{"formula": "Cd(NO3)2·2H2O", "sg": "P21/c", "xc": "ML-r2SCAN+rVV10", "remark": "without LO-TO splitting", "highest Γ-point phonon frequency [cm⁻¹]": 3601}
{"formula": "CsAs₃O₈", "sg": "C2/c", "xc": "ML-HSE06", "remark": "without LO-TO splitting", "highest Γ-point phonon frequency [cm⁻¹]": 960}
{"formula": "Cs11Hf4Mo3N15", "sg": "Cc", "xc": "ML-r²SCAN", "remark": "without LO-TO splitting", "highest Γ-point phonon frequency [cm⁻¹]": 955}
{"formula": "TaVO₅", "sg": "P4/n", "xc": "ML-r2SCAN+U", "remark": "without LO-TO splitting", "highest Γ-point phonon frequency [cm⁻¹]": 1013}